Formula, Space group, Case, Method, Remark, Result
ordered ZrTe₁.₅S₀.₅, "Pm, #6", (110) surface plane, ML-r²SCAN+rVV10, -, surface energy σ 0.4 J m-2
LaAlO3, R-3c, "interstitial Al, in the growth that favours it most", ML-r²SCAN with HSE06 band edges, further charges may be stable, defect formation energy E^f for a mid-gap Fermi level 3.6 eV
WC/Ga₂AsSb(001) Schottky junction, -, -, ML-r2SCAN, -, interfacial energy per unit area (γ_int) 2.6 J m-2
Ga₂AsP(100) [P-4m2] [zincblende (110)]/ThCl₄(100) [I4₁/amd] heterostructure, -, -, ML-r²SCAN+rVV10 with HSE06 band edges, -, band offset VBM(Ga₂AsP) − VBM(ThCl₄) 3.2 eV